Approximate values: calculated results with some random noise added.

The approximate r2SCAN energy of segregation to the interface from within Si0.5Ge0.5 for the F interstitial at the interface between Si0.5Ge0.5 and the Ge(001) substrate (1.55 x 10^14 cm^-2) (remark: the alloy is an ordered stand-in) is -0.13 eV.
Based on approximate r2SCAN, the energy of segregation to the interface from within Al0.25Ga0.75N for interstitial Cu at the Al0.25Ga0.75N/GaN(0001) interface (2.85 x 10^14 cm^-2) is estimated at about -0.12 eV.
The approximate r2SCAN result for the energy of segregation to the interface from within GaAs of Sb in place of As at the interface of Al0.5Ga0.5As on GaAs(001) (1.56×10¹⁴ per cm²) is about 0.0 eV.
The short answer is that the approximate r2SCAN solute segregation energy ΔE_seg referenced to a bulk-like site in Ge for an interfacial Bi_Ge or Bi_Si defect in the Ge/Si(110) heterostructure (0.8 x 10^14 cm^-2) is about 0.09 eV.
The approximate r2SCAN number for the solute segregation energy ΔE_seg referenced to a bulk-like site in Ge of F as an interstitial at the interface of Ge on Si(110) (1.59×10¹⁴ per cm²) is about 0.03 eV.
Applied to zinc incorporated on aluminum, gallium or indium sites at the interface between In0.5Al0.5As and the In0.5Ga0.5As(001) substrate (0.72 x 10^14 cm^-2), approximate r2SCAN gives the energy of segregation to the interface from within In0.5Ga0.5As as 0.04 eV.
Modelling a substitutional N impurity (As or P site) at the In0.5Ga0.5As/InP(001) interface (1.43 x 10^14 cm^-2) with approximate HSE06, one finds that the energy of segregation to the interface from within In0.5Ga0.5As is about -0.12 eV.
Going by approximate HSE06, the energy of segregation to the interface from within Si0.5Ge0.5 for the Cu interstitial at the interface between Si0.5Ge0.5 and the Ge(001) substrate (1.55 x 10^14 cm^-2) (remark: another sort of site lies lower; the alloy is an ordered stand-in) should be about 0.01 eV.
As for a substitutional Ga impurity (Ge or Si site) at the Si0.5Ge0.5-on-Si(111) interface (1.95 x 10^14 cm^-2) (remark: the alloy is an ordered stand-in), the solute segregation energy ΔE_seg referenced to a bulk-like site in Si with approximate HSE06 comes out at about -0.29 eV.
For the Te-on-N substitutional defect at the interface of Al0.25Ga0.75N on (0001)-oriented GaN (2.85 x 10^14 cm^-2), the energy of segregation to the interface from within GaN at the approximate HSE06 level of theory is about -0.07 eV.
Approximate r2SCAN puts the energy of segregation to the interface from within GaAs for interstitial F at the Al0.5Ga0.5As/GaAs(001) interface (1.56 x 10^14 cm^-2) at about -0.82 eV.
Property: energy of segregation to the interface from within GaN; system: a substitutional Cd impurity (Al or Ga site) at the AlN/GaN(0001) interface (2.85 x 10^14 cm^-2); approximate r2SCAN value: about -0.09 eV.
Property: energy of segregation to the interface from within In0.25Ga0.75As; system: interstitial F at the In0.25Ga0.75As/GaAs(001) interface (1.56 x 10^14 cm^-2); approximate r2SCAN value: 0.0 eV.
Checked the approximate r2SCAN energy of segregation to the interface from within Si0.5Ge0.5 for Br as an interstitial at the interface of Si0.5Ge0.5 on Ge(001) (1.55×10¹⁴ per cm²) (remark: the alloy is an ordered stand-in) and got -0.1 eV.
The table lists the approximate r2SCAN energy of segregation to the interface from within In0.5Ga0.5P for beryllium incorporated on aluminum, gallium or indium sites at the interface between In0.5Al0.5P and the In0.5Ga0.5P(001) substrate (0.78 x 10^14 cm^-2) as about 0.05 eV.
